Estimated by a model fitted to DFT

tetragonal ZrO2, Fe_i migration, q=+2 | ML-HSE06 hybrid DFT | migration barrier 2.2 eV
ordered ferroelectric HfZrO4, Ta_i migration, q=+5 | ML-estimated HSE06 hybrid DFT | migration barrier 2.49 eV
zircon-type ZrSiO4, Pd_i migration, q=+2 | ML-estimated r2SCAN meta-GGA | migration barrier 0.82 eV
Ru in P63/mmc, B migration by the vacancy mechanism, hcp, on Ru's site, paired with a vacancy of Ru | estimated r2SCAN meta-GGA | migration barrier 1.67 eV
CdTe in F-43m, La migration by the interstitial mechanism, zinc-blende, charge +3 | ML-estimated r2SCAN meta-GGA | migration barrier 1.1 eV
tetragonal SnO, Fe_i migration, q=+2 | ML-estimated r2SCAN meta-GGA | migration barrier 0.66 eV
GaSb in F-43m, Ru migration by the interstitial mechanism, zinc-blende, charge 0 | ML-estimated r2SCAN meta-GGA | migration barrier 0.75 eV
garnet Y3Al5O12, Pd_i migration, q=+3 | ML-r2SCAN meta-GGA | migration barrier 1.05 eV